A fitted model's guesses for known or invented materials (not first-principles results)

Task: estimate the ML-DFT (r2SCAN) result for CeHf₃O₈ [P-1] (remark: without LO-TO splitting).
Answer: maximum zone-center phonon frequency (no LO-TO splitting) 736 cm⁻¹